# Surrogate-model predictions for possibly hypothetical materials (not first-principles results)

ML-r2SCAN+rVV10 and r2SCAN gives AuPSe4 [P-1] an infrared intensity sum of 945 km/mol.
ML-r²SCAN gives Sr2ZnTiSe5 [Cmc21] an infrared intensity sum of 3416 km/mol.